At the ML-r²SCAN level, cubic Ta$_{3}$Ti$_{2}$Mn$_{3}$Si$_{4}$ (Pm$\bar{3}$m) shows a bulk modulus of 211 GPa.
At the ML-r²SCAN level, tetragonal Ta$_{4}$VCuB$_{4}$ (P4/mbm) (remark: without LO-TO splitting) shows a highest optical phonon frequency at Γ of 693 cm-1.
At the ML-HSE06 with spin–orbit coupling level, the In$_{0.25}$Ga$_{0.75}$As$_{0.75}$Sb$_{0.25}$/AlSb interface, strained to Al$_{0.75}$Ga$_{0.25}$Sb (001) (remark: this method failed a lab check) shows a valence band offset of In$_{0.25}$Ga$_{0.75}$As$_{0.75}$Sb$_{0.25}$ with respect to AlSb of 0.28 eV.
According to ML-r²SCAN+rVV10, a film of LaSb (100) on RbLuS$_{2}$ (10$\bar{1}$1) (remark: this method failed a lab check) has a work of interfacial separation of 0.40 J/m2.
According to ML-DD-RSH-CAM, substitutional In on the Cd site in tetragonal AgCuCdSiSe$_{4}$ (I$\bar{4}$) (remark: further charges may be stable) has a (+1/0) level relative to the valence band maximum of 1.73 eV.
According to ML-r²SCAN with HSE06's shift, 63.9Ta$_{2}$O$_{5}$·23TiO$_{2}$·13.1HfO$_{2}$ glass (remark: a learned potential made the glass; this method failed a lab check) has an estimated Tauc-plot optical bandgap of 4.49 eV.
According to ML-r²SCAN, hexagonal GdTaB$_{4}$ (P6/mmm) has a bulk modulus of 229 GPa.
According to ML-r²SCAN+rVV10 with HSE06 band edges, K(110) on Al2SiO5(001) (andalusite structure) has an n-SBH of 1.99 eV.
At the ML-r²SCAN level, tetragonal BaSrFe$_{2}$Ge$_{2}$ (P4mm) shows an intraband plasma frequency of 0.79 eV.
At the ML-PBEsol with spin–orbit coupling level, orthorhombic Sc$_{9}$Ni$_{3}$Sn$_{7}$Te$_{3}$Pt$_{2}$ (Pnma) shows a room-temperature resistivity of 74 μΩ-cm.
At the ML-HSE level, a (102)-oriented surface of monoclinic SrCaSc$_{2}$O$_{5}$ (P2$_{1}$) (from the bulk band edges) shows an E$_{vac}$ − E$_{VBM}$ of 5.50 eV.
According to ML-r²SCAN, a (110)-oriented surface of monoclinic AuIn (P2$_{1}$/c) has a WF of 4.23 eV.
At the ML-HSE level, the (10-10) surface of BaZn3FeGaO7 (P63mc) (from the bulk band edges) shows an E$_{vac}$ − E$_{VBM}$ of 6.35 eV.
At the ML-r²SCAN level, In and Rh on each other's sites in monoclinic Y$_{8}$In$_{10}$Pt$_{4}$Rh$_{3}$Au (Cm) (charge: 0) shows an antisite pair formation energy (nearby sites) of 1.12 eV.
At the ML-HSE06 with spin–orbit coupling level, the In$_{0.375}$Ga$_{0.625}$As/In$_{0.0625}$Ga$_{0.9375}$As interface, strained to GaAs$_{0.5}$P$_{0.5}$ (110) (remark: this method failed a lab check) shows a conduction band offset of In$_{0.0625}$Ga$_{0.9375}$As with respect to In$_{0.375}$Ga$_{0.625}$As of 0.30 eV.
At the ML model of the study of adsorption in HSE06 (starting from r²SCAN+rVV10's structures) level, a (111)-oriented surface of cubic CePt$_{4}$In (F$\bar{4}$3m) shows a HSE06 adsorption energy of S of -2.06 eV.
According to ML-r²SCAN, monoclinic Fe$_{8}$SnGa$_{7}$Te$_{8}$O$_{48}$ (C2) has a bulk modulus of 188 GPa.
According to ML-r²SCAN, tetragonal NbZn$_{2}$In (P4/mmm) has an intraband plasma frequency of 4.64 eV.
According to an ML model of a dielectric-dependent hybrid with spin–orbit coupling, the PbZr$_{0.5}$Hf$_{0.5}$O$_{3}$/LaGa$_{0.25}$Sc$_{0.75}$O$_{3}$ interface, strained to PrScO$_{3}$ (001) (remark: this method failed a lab check) has a conduction band offset of LaGa$_{0.25}$Sc$_{0.75}$O$_{3}$ with respect to PbZr$_{0.5}$Hf$_{0.5}$O$_{3}$ of 2.23 eV.
According to ML-GGA-PBEsol, Ca7NiMg8O16 (Pmn21) has a ΔE$_{f}$ of -2.72 eV/atom.
According to ML-r²SCAN+U, monoclinic Sr$_{2}$TaFe$_{2}$Bi$_{25}$O$_{46}$ (P2$_{1}$) has a CBM effective mass of 11.7 mₑ.
At the ML-r²SCAN level, orthorhombic K$_{2}$Na$_{4}$Zr$_{3}$Sn$_{3}$S$_{12}$ (Cmc2$_{1}$) shows a shear modulus of 18.9 GPa.
At the ML-r²SCAN level, a-ZrO$_{2}$ with a crystalline Sb$_{3}$ZrN$_{4}$ metal gate, with 2 interfacial O atoms per nm² (remark: a learned potential made the glass; this method failed a lab check) shows an effective work function (EWF) of 4.09 eV.
According to ML-r²SCAN, tetragonal Nb$_{2}$B (P4/mmm) has a shear modulus of 131 GPa.